Machine-learned estimates follow: all values approximate what the named method would give, and none is a calculation or measurement. Some random noise has been added.

With surrogate HSE06 hybrid DFT, the pairing energy (neutral pair from neutral constituents, positive if bound) for a pair made of zirconium incorporated on the lanthanum sublattice and zinc incorporated on the lanthanum sublattice in rhombohedral perovskite lanthanum aluminate is 4.14 eV.
In the case of one B atom in place of a host Ge atom at the interface between Ag3Sn and germanium (001) (remark: an idealized interface), the segregation energy from surrogate r2SCAN meta-GGA is -0.2 eV.
Within surrogate r2SCAN meta-GGA, the relaxed separation work (lower of the values for leaving the impurity on the film or on the substrate) for the bismuth (0001)-on-tungsten trioxide (001) interface carrying O impurities at 6.5e14 cm⁻² (remark: not checked against measurements) comes to about 0.03 J m⁻².
System: a layer of copper (001) on a substrate of tin dioxide (110) with 1.3e15 atoms/cm² of Zr sandwiched between them (remark: not checked against measurements); functional: surrogate r2SCAN meta-GGA; relaxed separation energy per unit area: about 0.7 J m⁻².
The surrogate HSE06 hybrid DFT functional places the binding energy (positive if they attract) (between neutral defects) for the V<sub>O</sub>–Mg<sub>Zr</sub> complex in zircon-type ZrSiO<sub>4</sub> at 5.9 eV.
In the surrogate r2SCAN meta-GGA description of bismuth (0001) on baddeleyite-structured zirconia (001) with a sheet density of 1.3e15 P atoms per cm² where the two meet (remark: not checked against measurements), the relaxed adhesion energy (work per area to split the interface, minimized over which surface keeps the impurity) is 0.02 J m⁻².
For reference, the surrogate r2SCAN meta-GGA bulk-to-interface transfer energy (dopant energy at the best interface site minus that in the semiconductor) for a single N atom replacing Si at the buried interface of hafnium (hcp)-covered silicon (110) (remark: an idealized interface) is about -2.96 eV.
Evaluating the relaxed work of adhesion for hafnium nitride (001) coated with nickel monoaluminide (110), with S at 0.19 monolayer coverage at the boundary (remark: this method has passed no lab check, and failed one on pairs that react) with surrogate r²SCAN+rVV10 gives 1.7 J m⁻².
In the surrogate HSE06 hybrid DFT description of a single vanadium interstitial held at a vacancy whose nearest neighbours include one Mg in Ge (germanium), the interstitial detachment energy (cost of moving the added interstitial far from the cluster, all species neutral) is 2.62 eV.
We consider an oxygen–selenium defect pair (O_i–Se_Si) in zinc-blende SiGe (modeled as an ordered alloy), for which the surrogate HSE06 hybrid DFT pair binding energy (neutral defects, positive means attraction) is about 0.7 eV.
The predicted dopant segregation energy (positive if the dopant prefers the semiconductor interior to every interface site) for N substituting for Si at the interface of ScNi2Ga on silicon (110) (remark: an idealized interface), using surrogate r2SCAN meta-GGA, is about -2.5 eV.
The surrogate HSE06 hybrid DFT prediction for the binding energy E_b (neutral pair from neutral constituents, isolated defects minus complex) of a defect pair of a vanadium interstitial and O at a substitutional site in diamond cubic silicon is 2.3 eV.
Using surrogate r2SCAN meta-GGA, we find that the best-site segregation energy (interface minus semiconductor interior) for a substitutional P atom where TiGa3 (relaxed from COD 1533859) meets silicon (001) (remark: an idealized interface) is -0.6 eV.
Note on a vacancy of As next to vanadium on Ga's site in zinc-blende GaAs (F-43m): binding energy (positive if they attract) (between neutral defects) with surrogate HSE06 hybrid DFT is about 1.5 eV.
Note that the surrogate r²SCAN+rVV10 work of separation for an overlayer of indium (101) on strontium oxide (001) with H at a dose of 9.3e14 cm^-2 at the buried interface (remark: this method failed a lab check: a work of adhesion's change between two substrates) is 0.6 J m⁻².
In the case of the gold (001)/nickel germanide (011) stack with H at a coverage of 0.43 ML between the layers (remark: this method has passed no lab check, and failed one on pairs that react), the film-substrate work of separation (including relaxation, with the impurity remaining on the surface where it is more stable) from surrogate r²SCAN+rVV10 is 1.7 J m⁻².
Using surrogate HSE06 hybrid DFT, we find that the E_bind for neutral pair from neutral constituents (positive = bound) for a nearest-neighbor O_Ge–Ti_i pair in diamond-cubic Ge (Fd-3m) is about 3.5 eV.
